ML estimates

ML-r2SCAN+rVV10 run on orthorhombic CsUO3Br (Cmc2_1) finished: electron band mass = 27.0 m_0
ML-r2SCAN+rVV10 run on monoclinic Ce4H10N2S (P2_1/c) finished: electron band mass = 13.6 m_0
ML-r2SCAN+rVV10 run on orthorhombic C9H20N2O4 (Cmc2_1) finished: electron band mass = 4.3 m_0
ML-r2SCAN meta-GGA run on orthorhombic BiCrO4 (Cmmm) finished: electron band mass = 0.47 m_0
ML-r2SCAN meta-GGA run on orthorhombic GdMgScO4 (Pmn2_1) finished: electron band mass = 2.35 m_0
ML-r2SCAN+rVV10 run on rhombohedral Cs2K2NaPtO3 (R3m) finished: electron band mass = 11.2 m_0
ML-r2SCAN+rVV10 run on rhombohedral cesium dibromoiodide (CsIBr2) (R-3m) finished: electron band mass = 1.01 m_0
ML-r2SCAN+rVV10 run on monoclinic Y6RhCl11 (C2/m) finished: electron band mass = 5.9 m_0
ML-r2SCAN+U run on triclinic Sr3MgCuTc3O10 (P-1) finished: electron band mass = 2.8 m_0
ML-HSE06 with spin-orbit coupling where it matters, over all directions run on triclinic Ba4Sn5Si3O20 (P1), carriers: electrons finished: electron band mass = 0.44 m_0
ML-r2SCAN+rVV10 run on orthorhombic C7H8N4 (P2_12_12) finished: electron band mass = 4.1 m_0
ML-r2SCAN+rVV10 run on triclinic C2H3F2NO (P-1) finished: electron band mass = 4.6 m_0
ML-r2SCAN meta-GGA run on tetragonal CsLi2NbO4 (I-42m) finished: electron band mass = 1.03 m_0
ML-r2SCAN meta-GGA run on orthorhombic SrTaOF5 (Pmmn) finished: electron band mass = 9.2 m_0
ML-r2SCAN meta-GGA run on triclinic CaMgUN3 (P-1) finished: electron band mass = 2.06 m_0
ML-r2SCAN+rVV10 run on triclinic SGa5Te8 (P1) finished: electron band mass = 1.11 m_0
ML-r2SCAN meta-GGA run on Ba2BiSbS5 (Cmc21) finished: electron band mass = 0.35 m_0
ML-r2SCAN meta-GGA run on Zr2(AsO4)2(SO4) (Cc) finished: electron band mass = 7.0 m_0
ML-r2SCAN meta-GGA run on monoclinic C13H14O2 (P2_1) finished: electron band mass = 6.8 m_0
ML-r2SCAN+U run on Ag2CoF6 (P21/c) finished: electron band mass = 6.6 m_0
ML-r2SCAN meta-GGA run on BaAl6Ga4SnO18 (Pmn21) finished: electron band mass = 0.42 m_0
ML-r2SCAN meta-GGA run on monoclinic NdB9Pb6O21 (P2_1/m) finished: electron band mass = 1.06 m_0
ML-r2SCAN+rVV10 run on monoclinic Li2CePuSe4 (P2/m) finished: electron band mass = 12.2 m_0
ML-r2SCAN+rVV10 run on orthorhombic NbAsF10 (C222_1) finished: electron band mass = 11.1 m_0